Machine-learning estimates for materials that may not exist (not first-principles results)

[ML-r2SCAN meta-GGA] Cu (copper), dilute Al solute: dissolution energy from the elemental solute = -0.76 eV